Estimates, from a fitted model

Columns: ML-estimated volume per atom [Å³]; ML-estimated highest optical mode frequency [cm⁻¹]; ML-estimated total thermal conductivity [W/mK]; ML-estimated modulus of compression [GPa]
Gd$_{6}$Si$_{43}$Mo$_{4}$ is 16.86, 464, 9, 120
Na$_{2}$CdO$_{2}$ is 13.96, 455, 4.7, 66
Rb$_{2}$Al$_{2}$Co$_{3}$F$_{14}$ is 13.36, 642, 2.1, 62
Ge$_{2}$CO is 16.11, 1005, 15, 53
Pr$_{4}$Sn$_{3}$ [I$\bar{4}$3d] is 31.2, 159, 1.2, 54
PbAg$_{2}$O$_{3}$ is 15.18, 551, 1.5, 100
Mg$_{4}$Sc$_{4}$SiBr$_{10}$ is 25.3, 385, 1.0, 31
BaY2MnO5 is 14.24, 708, 2.1, 120